A fitted model's guesses for materials that may not exist (not simulated directly).

| Crystal | Space group | Case | Functional | Remark | Result |
|---|---|---|---|---|---|
| HgMo2Te4 | R-3m | - | ML-DFT (r2SCAN) | - | electronic permittivity by r2SCAN 15.7 |
| Zr3Mn/a-ZrO2 interface | - | - | ML-DFT (r2SCAN) | a learned potential made the glass; this method failed a lab check | effective work function 3.70 eV |
| Sr2LaNbO6 | Pc | - | ML-DFT (r2SCAN) | - | shear modulus 54 GPa |
| CdGaAlTe4 | P1 | neutral Te-site vacancy, Te-rich growth conditions | ML-DFT (r2SCAN) | - | defect formation energy 2.32 eV |
| VSnCd | Fddd | v(Sn) migration, path: the easiest | ML-r2SCAN on a learned potential's paths | - | migration barrier 0.71 eV |
| Mn3Si5 | P42/mnm | neutral Si-site vacancy, Si-rich growth conditions | ML-DFT (r2SCAN) | - | defect formation energy 1.54 eV |
| NiB contact on O-terminated diamond(001) | - | - | ML-r2SCAN with HSE06 band edges | this method failed a lab check | electron barrier 3.11 eV |
| Mo5Ga4 | P41212 | (110) surface | ML-RPBE | - | adsorption energy of C by RPBE 1.84 eV |
| Ho3Fe11B4 | P6/mmm | - | ML-DFT (r2SCAN) | 4f levels left out | estimated band gap 0.00 eV |
| Ta5ZnAs6Au3 | C2/m | - | ML-DFT (r2SCAN) | - | energy of formation -0.32 eV/atom |
| ErMoO4Cl | C2/m | O-site F | ML-r2SCAN with HSE06 band edges | further charges may be stable; 4f levels left out | transition level above valence band (+1/0) 2.56 eV |
| amorphous As20Ge13Sb56Te11 | - | - | ML-r2SCAN+D3 | a learned potential made the glass | estimated gap without tail states 1.01 eV |
| amorphous Ga52Al42Si6 oxide | - | - | ML-DFT (r2SCAN) | a learned potential made the glass | static dielectric constant 9.7 |
| Ga3VTe7 | C2 | - | ML-DD-r2SCANH | - | estimated band gap 0.70 eV |
| a-Ge30As10Te40Se20 | - | - | ML-r2SCAN+rVV10 | a learned potential made the glass | formation energy 0.00 eV/atom |
| YSc2Rh9 | R-3m | - | ML-hybrid DFT (HSE06) | - | estimated band gap 0.00 eV |